To the reader: each result here is what a machine-learned model estimates the named functional would give, not a calculation or measurement. Some random noise has been added.

With exchange and correlation described by estimated HSE, the binding energy (positive if they attract) (between neutral defects) for the C_i–S_i pair in zinc-blende SiGe (long-range-ordered alloy) is 1.76 eV.
[estimated HSE] The binding energy (positive if they attract) (between neutral defects) for an Ag dopant on a Si site next to a Ru interstitial defect in zinc-blende Si0.5Ge0.5 (an ordered alloy) is about 1.9 eV.
As for Zr on Ge's site next to interstitial W in diamond-cubic Ge (Fd-3m), the binding energy (positive if they attract) (between neutral defects) with estimated HSE comes out at 1.73 eV.
The estimated HSE prediction for the binding energy of the complex (positive = bound) for neutral pair from neutral constituents of the Al–Au complex (Al$_\text{i}$–Au$_\text{i}$) in zinc-blende Si$_{0.5}$Ge$_{0.5}$ (an ordered alloy) is about 1.4 eV.
Checked the estimated HSE E_bind (positive = bound) for neutral pair from neutral constituents for the yttrium–cobalt complex (Y_Si–Co_Ge) in zinc-blende SiGe (ordered alloy structure) and got about 1.9 eV.
If you need the neutral-interstitial binding energy for the Fe_i defect attached to the vacancy-dopant cluster Mg2V in diamond cubic Si (Fd-3m, #227), estimated HSE gives about 1.9 eV.
Evaluating the attachment energy (one extra neutral interstitial joining a neutral cluster, positive if bound) for the defect in α-germanium made by adding an interstitial Ni atom to a single AsV defect with estimated HSE gives about 3.4 eV.
The entry for O on Si's site next to interstitial Ni in zinc-blende SiGe (F-43m, an ordered alloy) records the estimated HSE binding energy (positive if they attract) (between neutral defects) as 1.4 eV.
Going by estimated HSE, the binding energy (positive means attraction) for neutral defects for interstitial Fe next to interstitial Zn in zinc-blende SiGe (F-43m, an ordered alloy) should be 0.96 eV.
For the stepwise interstitial binding energy of the complex formed when the Li_i defect joins a vacancy with three Bi on neighbouring lattice sites in diamond cubic Si (Fd-3m) (remark: all defects neutral), estimated HSE yields 0.8 eV.
The estimated HSE value of the trap binding energy (last interstitial only, all species neutral, positive if trapped) for Sc at an interstitial site bound to the vacancy-dopant cluster Ge4V in diamond cubic Si (Fd-3m) is about 2.6 eV.
